Approximate values from a learned model for real and hypothetical materials:

[ML-r²SCAN+rVV10] PbSc2S4 in Fd-3m, Sc and S on each other's sites, charge: 0: swap energy ΔE_swap for two nearby atoms = 6.95 eV
[ML-r2SCAN] Y3Pd4 in R-3, Pd and Y on each other's sites, charge: 0: swap energy ΔE_swap for two nearby atoms = 2.39 eV